Machine-learning estimates, not calculations

Crystal  Symmetry  Case  Method  Remark  (+/0) defect level below the bottom of the conduction band [eV]
wurtzite gallium nitride  P6₃mc, #186  Na–Mn defect pair (Naᵢ–Mn_{Ga})  surrogate HSE06  shallow levels aren't counted  2.06